Approximate values from a learned model (not first-principles results)

ML-r2SCAN+rVV10 predicts that Ag2Ge5Bi2Te13S4 (C2/c, monoclinic) has a cohesive energy (E_coh) of 3.12 eV per atom.
ML-DFT-r2SCAN gives Be3Ge3Pt8Rh3 (P-4m2, tetragonal) a cohesive energy (E_coh) of 5.50 eV per atom.
ML-DFT-r2SCAN predicts that Ti2Si3As (I-4m2, tetragonal) has a cohesive energy (E_coh) of 4.94 eV per atom.
ML-r2SCAN+rVV10 gives ZrSnW2N6 (P-3, trigonal) a cohesive energy (E_coh) of 6.21 eV per atom.
ML-DFT-r2SCAN gives Li4AlGaLa6 (C2, monoclinic) a cohesive energy (E_coh) of 3.24 eV per atom.
ML-DFT-r2SCAN gives RhSi3As3 (P1, triclinic) a cohesive energy (E_coh) of 4.35 eV per atom.
ML-DFT-r2SCAN gives Pt5Ga2 (Cmcm) a cohesive energy (E_coh) of 5.35 eV per atom.
ML-DFT-r2SCAN predicts that Ti5NbRu6 (Immm, orthorhombic) has a cohesive energy (E_coh) of 6.39 eV per atom.
ML-DFT-r2SCAN predicts that Al6V9Si2Pt2W9 (P-3m1, trigonal) has a cohesive energy (E_coh) of 5.92 eV per atom.
ML-r2SCAN+rVV10 predicts that Cr6Nb5Se16 (I41/amd, tetragonal) has a cohesive energy (E_coh) of 4.53 eV per atom.
ML-DFT-r2SCAN predicts that HfRhAg (Imma, orthorhombic) has a cohesive energy (E_coh) of 5.29 eV per atom.
ML-DFT-r2SCAN gives Sc9GaC5 (I4/m, tetragonal) a cohesive energy (E_coh) of 5.78 eV per atom.
ML-DFT-r2SCAN gives MnRh5Zn6 (Immm, orthorhombic) a cohesive energy (E_coh) of 3.74 eV per atom.
ML-r2SCAN+rVV10 predicts that K6Y4GaS5 (P-6, hexagonal) has a cohesive energy (E_coh) of 3.96 eV per atom.
ML-r2SCAN+rVV10 gives Mg3I4Br2 (C2/m) a cohesive energy (E_coh) of 2.92 eV per atom.
ML-DFT-r2SCAN gives SrSc2(P2O7)2 (P-1, triclinic) a cohesive energy (E_coh) of 6.04 eV per atom.
ML-DFT-r2SCAN predicts that AlCuGeP3Pd8 (P21/c, monoclinic) has a cohesive energy (E_coh) of 4.35 eV per atom.
ML-DFT-r2SCAN predicts that Y3PdCu (P21/c, monoclinic) has a cohesive energy (E_coh) of 4.50 eV per atom.
ML-DFT-r2SCAN predicts that Al2Si4O11 (P-1) has a cohesive energy (E_coh) of 6.38 eV per atom.
ML-DFT-r2SCAN predicts that BeAl2Ge2 (Cmmm, orthorhombic) has a cohesive energy (E_coh) of 3.56 eV per atom.
ML-DFT-r2SCAN predicts that KBaSr2Si2 (P-62m) has a cohesive energy (E_coh) of 2.86 eV per atom.
ML-DFT-r2SCAN predicts that CaPdAl (Cmme, orthorhombic) has a cohesive energy (E_coh) of 4.02 eV per atom.
ML-DFT-r2SCAN gives TaSe7 (Fm-3m, cubic) a cohesive energy (E_coh) of 3.42 eV per atom.
ML-DFT-r2SCAN predicts that Nd4NiO6 (R-3c, rhombohedral) has a cohesive energy (E_coh) of 6.48 eV per atom.
ML-DFT-r2SCAN predicts that MgCo15Al4 (P4/mmm) has a cohesive energy (E_coh) of 4.50 eV per atom.
ML-r2SCAN+rVV10 predicts that Na2ThAs2 (P-3m1, trigonal) has a cohesive energy (E_coh) of 3.95 eV per atom.
ML-r2SCAN+rVV10 gives HgHfS2 (P3m1, trigonal) a cohesive energy (E_coh) of 4.75 eV per atom.
ML-DFT-r2SCAN gives Ti2Nb4Pd3 (P-3m1) a cohesive energy (E_coh) of 5.55 eV per atom.
ML-r2SCAN+rVV10 predicts that ReI2Cl2 (C2221) has a cohesive energy (E_coh) of 3.25 eV per atom.
ML-r2SCAN+rVV10 predicts that SrSn3O4 (R-3m, rhombohedral) has a cohesive energy (E_coh) of 4.74 eV per atom.
ML-DFT-r2SCAN predicts that Zn3Fe2SnS8 (P-4) has a cohesive energy (E_coh) of 3.55 eV per atom.
ML-r2SCAN+rVV10 gives Hf5AuSr2 (I4/mcm, tetragonal) a cohesive energy (E_coh) of 5.03 eV per atom.